Throughout this document, values are a machine-learned model's estimates of what the named functional would produce, not calculations or measurements. Some random noise has been added.

For the pair dissociation energy (energy needed to split the neutral pair into isolated neutral defects) for the first-neighbour pair formed by an extra Li atom between lattice sites and S on the Ge sublattice in SiGe, ordered as zinc blende (the real alloy is random), the ML-estimated HSE06 value is 0.2 eV.
Method: ML-estimated HSE06; property: binding energy (drop in energy from two distant neutral defects to one neutral pair); structure: a defect pair in zinc-blende GaAs with the Te_As substitutional defect next to Te on the As sublattice; value: -0.07 eV.
For a system consisting of C at an interstitial site and Zr on the Si sublattice on neighbouring sites in Si (Fd-3m), the ML-estimated HSE06 binding energy (energy released when two neutral defects form a neutral pair) is 2.3 eV.
For the pair stabilization energy (energy saved by combining two neutral defects into a neutral complex) for an extra Mo atom between lattice sites and one H atom in an interstitial position side by side in InP (F-43m), the ML-estimated HSE06 value is 1.88 eV.
The ML-estimated HSE06 value of the binding energy (cost of moving the two defects far apart, all species neutral) for Se occupying one O site immediately neighbouring a single Zn atom replacing Y in bixbyite Y2O3 is 2.1 eV.
Checked the ML-estimated r2SCAN segregation energy (negative when the best interface site is more stable than a site inside the semiconductor) for a single Cl interstitial at the buried interface of NiSi2-covered Ge(111) (remark: an idealized interface) and got -0.6 eV.
The predicted pairing energy (isolated neutral defects minus neutral pair, positive if bound) for a defect pair in monolayer WS2 with the C_S substitutional defect next to the Pd adatom, using ML-estimated HSE06, is 2.94 eV.
At the ML-estimated HSE06 level, the pair stabilization energy (energy saved by combining two neutral defects into a neutral complex) for substitutional In on the Si site next to one Zn atom in an interstitial position in SiGe (F-43m) is 1.40 eV.
With exchange and correlation described by ML-estimated r2SCAN, the minimum segregation energy (interface minus semiconductor interior, at the most favourable site) for Al at an interstitial site at the junction of Pt and SiGe(001) (remark: an idealized interface) is -3.74 eV.
